Surrogate-model predictions

Within estimated r2SCAN+rVV10, F-43m BeTe(110) on I-42d ZnSiAs2(101) is found to have a W_sep of 0.6 J/m^2. Within estimated r2SCAN+rVV10, rhombohedral RbYS2 (10-14) with a MAX-phase Zr2InN (0001) overlayer (remark: this method failed a lab check: work of separation) is found to have a W_sep of 1.2 J/m^2. B3 BeTe (110) with a rhombohedral KYS2 (10-14) overlayer was studied in estimated r2SCAN+rVV10, where its W_sep equals 0.5 J/m^2. Within estimated r2SCAN+rVV10, C49 ZrSi2 (010) with an antiperovskite Ti3AlC (100) overlayer is found to have a W_sep of 4.1 J/m^2. rhombohedral LaCuO2 (01-12) with a cubic TiNiSn (100) overlayer was studied in estimated r2SCAN+rVV10, where its W_sep equals 1.4 J/m^2. monoclinic PbTi3O7 (001) with a fluorite-type DyH2 (111) overlayer was studied in estimated r2SCAN+rVV10 (remark: this method failed a lab check: work of separation), where its W_sep equals 2.2 J/m^2. orthorhombic Ru4Si3 (001) with a cementite-type Cr3C (001) overlayer was studied in estimated r2SCAN+rVV10, where its W_sep equals 5.1 J/m^2. orthorhombic GeSe (001) with a cubic TiRu (110) overlayer was studied in estimated r2SCAN+rVV10 (remark: this method failed a lab check: work of separation), where its W_sep equals 2.5 J/m^2. Tl (0001)/Ga-terminated 211 MAX-structured Ti2GaC (0001) was studied in estimated r2SCAN+rVV10 (remark: this method has passed no lab check, and failed one on pairs that react), where its W_sep equals 1.2 J/m^2. Within estimated r2SCAN+rVV10, P-3m1 HfTe2(0001) on P63/mmc Hf(10-10) is found to have a W_sep of 1.6 J/m^2. cubic CoSi2 (111) with a cubic SrPd2 (100) overlayer was studied in estimated r2SCAN+rVV10, where its W_sep equals 2.6 J/m^2. P42/mnm CoGa3(001) on F-43m ScNiSb(100) was studied in estimated r2SCAN+rVV10 (remark: this method failed a lab check: work of separation), where its W_sep equals 2.6 J/m^2. Within estimated r2SCAN+rVV10, trirutile-type Bi2MgO6 (101) with a tetragonal SnO2 (101) overlayer is found to have a W_sep of 1.9 J/m^2. Within estimated r2SCAN+rVV10, body-centered cubic Nb (110) with a tetragonal Ir3Si (101) overlayer is found to have a W_sep of 5.7 J/m^2. tetragonal Ti4O5 (101) with a hexagonal Pt2B (0001) overlayer was studied in estimated r2SCAN+rVV10, where its W_sep equals 4 J/m^2. Within estimated r2SCAN+rVV10, C11b TaNi2 (001) with a rutile-type IrO2 (100) overlayer is found to have a W_sep of 3.8 J/m^2. Within estimated r2SCAN+rVV10, hexagonal Na3Sb (10-10) with a tetragonal Sr3SiO5 (110) overlayer is found to have a W_sep of 1.3 J/m^2. Within estimated r2SCAN+rVV10, tetragonal Pd4Se (100) with a cubic PdCu3 (110) overlayer is found to have a W_sep of 3.5 J/m^2. Within estimated r2SCAN+rVV10, Fm-3m ErAs(100) on Pm-3m NbIr3(111) is found to have a W_sep of 2.8 J/m^2. rhombohedral Al4C3 (0001) with a hexagonal LiPd (10-11) overlayer was studied in estimated r2SCAN+rVV10 (remark: this method failed a lab check: work of separation), where its W_sep equals 1.6 J/m^2. Within estimated r2SCAN+rVV10, delafossite PtCoO2 (01-12) with a WC-type ZrTe (10-11) overlayer is found to have a W_sep of 2.9 J/m^2. cubic GaAs (110) with a hexagonal Ta4AlC3 (0001) overlayer was studied in estimated r2SCAN+rVV10 (remark: this method failed a lab check: work of separation), where its W_sep equals 2.8 J/m^2. Within estimated r2SCAN+rVV10, B1 MgO (100) with a kesterite-type Cu2ZnGeTe4 (001) overlayer is found to have a W_sep of 0.6 J/m^2. Within estimated r2SCAN+rVV10, cubic Ni3Ge (111) with an orthorhombic Hf3AlN (010) overlayer is found to have a W_sep of 4.4 J/m^2. Within estimated r2SCAN+rVV10, monoclinic As2S3 (010) with an orthorhombic TaNi3 (010) overlayer (remark: this method failed a lab check: work of separation) is found to have a W_sep of 2.6 J/m^2. cubic TiCoSb (110) with a cubic Ti2C (110) overlayer was studied in estimated r2SCAN+rVV10 (remark: this method failed a lab check: work of separation), where its W_sep equals 3.1 J/m^2. Within estimated r2SCAN+rVV10, orthorhombic BiVO4 (010) with a C49 ZrSi2 (010) overlayer (remark: this method failed a lab check: work of separation) is found to have a W_sep of 2.3 J/m^2. Tl(0001) on TaB(101) (CrB structure) was studied in estimated r2SCAN+rVV10 (remark: this method has passed no lab check, and failed one on pairs that react), where its W_sep equals 1.8 J/m^2. Within estimated r2SCAN+rVV10, orthorhombic PrScO3 (001) with a tetragonal BaWO4 (001) overlayer is found to have a W_sep of 1.1 J/m^2. orthorhombic NiSi (111) with a trigonal Sb2Te (0001) overlayer was studied in estimated r2SCAN+rVV10, where its W_sep equals 1.5 J/m^2. trigonal Ho2O2Se (0001) with a tetragonal NbAs (101) overlayer was studied in estimated r2SCAN+rVV10 (remark: this method failed a lab check: work of separation), where its W_sep equals 1.3 J/m^2. Within estimated r2SCAN+rVV10, Fm-3m ThN(100) on Ama2 Sr2GeSe4(100) (remark: this method failed a lab check: work of separation) is found to have a W_sep of 1.4 J/m^2.